Learned estimates of DFT results for real and hypothetical materials (not simulated directly)

At the ML-DFT-r2SCAN level, the (11-20) surface plane of CsCo4O8 (space group P63/mmc, #194) shows a surface formation energy of 0.85 J m-2.
According to ML-DFT-r2SCAN, the (100) surface plane of PbY10S16 (space group P-4, #81) has a surface formation energy of 0.74 J m-2.
At the ML-DFT-r2SCAN level, the (0001) surface of Ti3Pb2B4 (space group P-3m1) shows a surface formation energy of 0.18 J m-2.
At the ML-DFT-r2SCAN level, the (001) surface of CaSc2O4 (space group Cmcm) shows a surface formation energy of 1.37 J m-2.
According to ML-DFT-r2SCAN, the (332) surface plane of Co7ZnB4 (space group I4/mmm, #139) has a surface formation energy of 2.47 J m-2.
At the ML-DFT-r2SCAN level, the (111) surface plane of Fe3Pt4Zn (space group Pmmm, #47) shows a surface formation energy of 1.96 J m-2.
At the ML-DFT-r2SCAN level, the (010) surface plane of ZrNiCo4 (space group Pbam, #55) shows a surface formation energy of 2.41 J m-2.
According to ML-DFT-r2SCAN, the (11-21) surface of Fe7B3 (space group P63mc) has a surface formation energy of 2.70 J m-2.
At the ML-DFT-r2SCAN level, the (111) surface of C2H6O2N4 (space group P21/c) shows a surface formation energy of 0.21 J m-2.
At the ML-DFT-r2SCAN level, the (311) surface plane of Pr6Mn23 (space group Fm-3m, #225) shows a surface formation energy of 1.37 J m-2.
According to ML-DFT-r2SCAN, the (201) surface of NbCu3Pt12 (space group P4/mmm) has a surface formation energy of 1.90 J m-2.
According to ML-DFT-r2SCAN, the (116) surface of CuPd2Ag (space group I4/mmm) has a surface formation energy of 1.45 J m-2.
At the ML-DFT-r2SCAN level, the (100) surface plane of La5S5O13 (space group P4/m, #83) shows a surface formation energy of 0.56 J m-2.
According to ML-DFT-r2SCAN, the (110) surface of GaZn3 (space group Pm-3m) has a surface formation energy of 0.63 J m-2.
According to ML-DFT-r2SCAN, the (001) surface plane of GaS (space group Fm-3m, #225) has a surface formation energy of 0.08 J m-2.
At the ML-DFT-r2SCAN level, the (211) surface plane of ScY (space group Pm-3m, #221) shows a surface formation energy of 1.15 J m-2.